Surrogate-model predictions

1. cubic HfRu (100)/bcc Li (111) stack: ML-predicted r2SCAN+rVV10 interfacial work of separation 2.71 J m-2
2. P6/mmm HfB2(11-20) on P-3m1 Ta2C(10-10): ML-predicted r2SCAN+rVV10 interfacial work of separation 5.13 J m-2
3. Fm-3m Xe(111) on F-43m CuI(110): ML-predicted r2SCAN+rVV10 interfacial work of separation 0.14 J m-2
4. cubic InSb (110)/orthorhombic RuSb2 (101) stack: ML-predicted r2SCAN+rVV10 interfacial work of separation 1.24 J m-2
5. bcc Na (100)/trigonal TiS2 (0001) stack: ML-predicted r2SCAN+rVV10 (remark: this method failed a lab check: work of separation) interfacial work of separation 1.33 J m-2
6. RuAl(110) on CaWO4(001) (scheelite structure): ML-predicted r2SCAN+rVV10 (remark: this method failed a lab check: a work of adhesion's change between two substrates) interfacial work of separation 0.87 J m-2
7. Pnma PdGe(101) on Pm-3m HoHg(111): ML-predicted r2SCAN+rVV10 interfacial work of separation 2.69 J m-2
8. tetragonal YPO4 (100)/trigonal SrZn2P2 (0001) stack: ML-predicted r2SCAN+rVV10 interfacial work of separation 0.59 J m-2
9. δ-Ni2Si (100)/orthorhombic GeAsSe (001) stack: ML-predicted r2SCAN+rVV10 (remark: this method failed a lab check: work of separation) interfacial work of separation 1.21 J m-2
10. orthorhombic PtGe (011)/hexagonal Ta2GaC (0001) stack: ML-predicted r2SCAN+rVV10 interfacial work of separation 3.63 J m-2
11. cubic GaP (111)A/4H-CdBr2 (0001) [4H polytype] stack: ML-predicted r2SCAN+rVV10 interfacial work of separation 0.31 J m-2
12. hexagonal LaGa2 (0001)/delafossite PtCoO2 (0001) stack: ML-predicted r2SCAN+rVV10 interfacial work of separation 5.08 J m-2
13. cubic ZrRu (100)/trirutile Bi2MgO6 (100) stack: ML-predicted r2SCAN+rVV10 (remark: this method failed a lab check: work of separation) interfacial work of separation 7.02 J m-2
14. Fm-3m CaO(100) on R-3 ZnSnF6(11-20): ML-predicted r2SCAN+rVV10 interfacial work of separation 0.87 J m-2
15. fcc Rh (111)/tetragonal ZnCN2 (110) stack: ML-predicted r2SCAN+rVV10 (remark: this method failed a lab check: work of separation) interfacial work of separation 1.15 J m-2
16. monoclinic CuAl (001)/cubic ZnGa2O4 (100) stack: ML-predicted r2SCAN+rVV10 (remark: this method failed a lab check: work of separation) interfacial work of separation 2.33 J m-2